Estimates, from a fitted model

For each compound: ML-estimated coefficient of thermal expansion [ppm/K]; ML-estimated thermal conductivity k [W/mK]
Ni2SrH6 | 18.5 19.8
YbTl5Mg | 24.9 26.6
Ga0.88Co0.12 | 16.7 25.8
BaLu2ZnO5 | 12.1 2.07
Si3(LaO3)4 | 8.3 3.15
Cs0.72Na0.28H | 31.5 1.16
BaMo2S2O11 (#2) | 15.9 1.91
Sb0.98P0.02 | 12.6 15.6
ZrCl0.3Br2.57 | 27.8 1.13
La2Fe0.4Mo0.6O4.15 | 9.1 2.37
In6Ge5 | 14.5 9.1
Zr2Y2O7 | 9.1 2.21
Ti0.7Mg0.3O | 10.9 5.8